ML-r²SCAN+rVV10 predicts that amorphous Nb69Na25Ti6 oxide (remark: a learned potential made the glass) has a density of 4.11 g/cm³.
ML-r2SCAN meta-GGA gives a V_Ni⁰ center in Hf₄NiP (P4/mcc, No. 124) (Ni-rich) an E_f of 2.20 eV.
ML-r2SCAN meta-GGA gives amorphous Al₂O₃ with a crystalline WMo metal gate (remark: a learned potential made the glass; this method failed a lab check) a Φ_m,eff of 4.27 eV.
ML-r2SCAN meta-GGA gives a Pt₃Pb/In₂AsP(001) Schottky contact an interfacial energy of -0.36 J/m^2.
ML-HSE06 + spin-orbit coupling predicts that AlAs₀.₉₃₇₅P₀.₀₆₂₅/AlAs on In₀.₈₁₂₅Ga₀.₁₈₇₅P(001) (remark: this method failed a lab check) has an E_c(AlAs) - E_c(AlAs₀.₉₃₇₅P₀.₀₆₂₅) of 0.03 eV.
ML-r2SCAN meta-GGA predicts that WB on H-terminated diamond(111) has an interfacial energy of 1.74 J/m^2.
ML-r2SCAN meta-GGA predicts that Ba₂GeSe₄Zn (P3̄m1, No. 164) has a bulk elastic modulus of 40.8 GPa.
ML-r²SCAN+rVV10 gives a V_O⁰ center in BaLa₂O₂ (Fmm2, No. 42) (O-rich) an E_f of 6.72 eV.
ML-r²SCAN with HSE06's shift predicts that amorphous B₂O₃-SiO₂-Al₂O₃ (27.6 mol% SiO₂ and 10.3 mol% Al₂O₃, balance B₂O₃) (remark: a learned potential made the glass; this method failed a lab check) has an estimated optical gap E_opt from Tauc extrapolation of 7.69 eV.
ML-r²SCAN+rVV10 gives amorphous Se₄₀Te₃₃Ti₁₅Ir₁₂ (remark: a learned potential made the glass) an E-modulus of 29.9 GPa.
ML-r²SCAN+D3 gives amorphous Sb₉₁Te₉ (remark: a learned potential made the glass) a formation energy E_f of -0.01 eV atom⁻¹.
ML-r2SCAN meta-GGA gives LaRh3 on Ge(111) an interfacial energy of -0.75 J/m^2.
ML-r²SCAN+rVV10 gives single-layer PtSe₂ on a Sn(101) electrode an energy per unit area to separate the interface into unrelaxed slabs of 0.48 J/m^2.
an ML model of a dielectric-dependent hybrid + spin-orbit coupling predicts that PbHf₀.₅Ge₀.₅O₃/Ba₀.₅Sr₀.₅GeO₃ on KTa₀.₅Sb₀.₅O₃(001) (remark: this method failed a lab check) has an E_c(Ba₀.₅Sr₀.₅GeO₃) - E_c(PbHf₀.₅Ge₀.₅O₃) of -2.28 eV.
ML-r²SCAN+rVV10 with HSE06 band edges predicts that I23 Bi12GeO20(100) on Pn-3m Cu2O(110), fit 2 has an E_v(Bi₁₂GeO₂₀) - E_v(Cu₂O) of -1.79 eV.
ML-r²SCAN+rVV10 with HSE06 band edges predicts that cubic InP(100) covered by anti-ThCr2Si2-type La₂BiO₂(101) (remark: this method failed a lab check) has a barrier height Φ_Bn of 0.41 eV.